Surrogate-model predictions

The Be_Ga-V_Zn associate in IGZO [P2/m] (an ordered alloy) was studied in estimated hybrid DFT (HSE06) (remark: shallow levels aren't counted), where its trap level Et − Ev (2-/0) equals 1.54 eV.
Within ML-hybrid DFT (HSE06), the Zn_C-Clᵢ associate in carbon [Fd3̄m] is found to have a binding energy of the complex (Zn_C[0] + Clᵢ[+] -> (Zn_C-Clᵢ)[+], positive means attraction) of 3.2 eV.
Within ML-hybrid DFT (HSE06), Cl on O's site next to Nb on Zr's site in monoclinic ZrO2 [P21/c] is found to have a binding energy of the complex (Cl_O[+] + Nb_Zr[+] -> (Cl_O-Nb_Zr)[2+], positive means attraction) of -0.09 eV.
C migration by the vacancy mechanism in AlAs [F-43m] (zinc-blende, on Al's site, paired with a vacancy of Al, charge -2) was studied in ML-estimated DFT (r2SCAN), where its migration barrier equals 3 eV.
Within ML-predicted hybrid DFT (HSE06), a vacancy of N next to interstitial K in BN [F-43m] is found to have a binding energy of the complex (neutral defects, positive means attraction) of 4.25 eV.
The Ga_Si-Sn_Si associate in 4H-silicon carbide was studied in surrogate hybrid DFT (HSE06) (remark: shallow levels aren't counted), where its acceptor ionization energy (-/0) equals 0.29 eV.
Within estimated hybrid DFT (HSE06), vacancy-assisted diffusion of substitutional Re on Al sites in wurtzite aluminum nitride [P6₃mc] (charge state -2) is found to have a migration barrier of 3.01 eV.
Ga on Si's site next to Sn on Si's site in α-quartz SiO2 [P3221] was studied in ML-estimated hybrid DFT (HSE06), where its binding energy of the complex (n-type limit, EF = Ec, positive means attraction) equals -1.11 eV.
Within ML-hybrid DFT (HSE06), N on O's site next to Sr on Sn's site in α-SnO [P4/nmm] is found to have a binding energy of the complex (n-type limit, EF = Ec, positive means attraction) of -0.19 eV.
Within estimated DFT (r2SCAN), Zr migration by the interstitial mechanism in Si [Fd-3m] (diamond-cubic, charge 0) is found to have a migration barrier of 2.28 eV.
Within ML-predicted hybrid DFT (HSE06), the Cu_La-Y_La associate in rhombohedral lanthanum aluminate [R3̄c] is found to have a binding energy of the complex (Cu_La[2-] + Y_La[0] -> (Cu_La-Y_La)[2-], positive means attraction) of 0.09 eV.
The Lu_Y-V_Y associate in cubic yttrium oxide [Ia3̄] was studied in estimated hybrid DFT (HSE06) (remark: shallow levels aren't counted), where its trap level Et − Ev (0/+) equals 0.98 eV.
Vacancy-assisted diffusion of substitutional Hf on Zn sites in zinc-blende ZnTe [F4̄3m] (charge state -1) was studied in ML-DFT (r2SCAN), where its migration barrier equals 1.55 eV.
Within ML-predicted DFT (r2SCAN), Tiᵢ migration in rhombohedral yttrium oxyfluoride [R3̄m] (charge state +1) is found to have a migration barrier of 1.98 eV.
Within surrogate hybrid DFT (HSE06), the Cl_Sb-Sc_Ga associate in cubic gallium antimonide (remark: shallow levels aren't counted) is found to have a trap level Et − Ev (0/+) of 0.36 eV.
The N_Ge-Niᵢ associate in alpha-germanium was studied in ML-estimated hybrid DFT (HSE06), where its binding energy of the complex (p-type limit, EF = Ev, positive means attraction) equals 0.4 eV.
Within ML-estimated hybrid DFT (HSE06), Zr on Ga's site next to Zr on Ga's site in beta-Ga2O3 [C2/m] is found to have a binding energy of the complex (Fermi level at the host's own trapped hole's level, positive means attraction) of -0.31 eV.
Within ML-estimated hybrid DFT (HSE06), the Ge_Ga-Zn_Ga associate in zinc-blende gallium phosphide is found to have a binding energy of the complex (neutral defects, positive means attraction) of 2.6 eV.
Within ML-predicted hybrid DFT (HSE06), Cl on O's site next to interstitial O in hexagonal La2O3 [P-3m1] (remark: shallow levels aren't counted) is found to have a trap level Et − Ev (+/3+) of 0.84 eV.
Within ML-estimated hybrid DFT (HSE06), C replacing N neighboring vanadium at an interstitial site in hexagonal gallium nitride is found to have a binding energy of the complex (C_N[-] + vanadiumᵢ[+] -> (C_N-vanadiumᵢ)[0], positive means attraction) of 1.07 eV.
Within ML-predicted DFT (r2SCAN), Gaᵢ migration in wurtzite beryllium oxide [P6₃mc] (charge state +3) is found to have a migration barrier of 1.5 eV.
Fᵢ migration in anatase titanium dioxide [I4₁/amd] (charge state +1) was studied in estimated DFT (r2SCAN), where its migration barrier equals 1.51 eV.
Within estimated hybrid DFT (HSE06), the Ba_W-Cl_S associate in 2H-tungsten disulfide [P6₃/mmc] is found to have a binding energy of the complex (Ba_W[0] + Cl_S[+] -> (Ba_W-Cl_S)[+], positive means attraction) of 1.01 eV.
Within ML-hybrid DFT (HSE06), the Be_B-Ga_As associate in cubic boron arsenide (remark: shallow levels aren't counted) is found to have a trap level Et − Ev (2-/-) of 1.22 eV.